Estimated by a model fitted to DFT

Compound & System & Method & Binding energy (positive if they attract) (Lu_Hf(0) + Li_i(+1) → Lu_Hf–Li_i(+1)) [eV] \\
\hline
ferroelectric orthorhombic HfO2 & Lu_Hf–Li_i pair & ML-HSE & 0.14 \\